ML estimates for known or invented materials.

Al(100) on Cu$_2$ZnSiS$_4$(010) by ML-r2SCAN+rVV10 with HSE06 band edges (remark: this method failed a lab check) → Schottky barrier Φ$_n$ 1.2 eV
GaAl$_2$N$_3$ (Cc), Sr replacing N, at the defect's most favorable μ limit by ML-r2SCAN with HSE06 band edges (remark: further charges may be stable) → formation energy with the Fermi level at midgap 6.9 eV